Task: estimate the ML-r2SCAN result for DyIr2Si2 in P4/nmm.
Answer: R(650 nm) 52.7 %

Q: What does ML-r2SCAN give for Pt3Pb2 in Pnma?
A: The R(650 nm) is 61.1 %.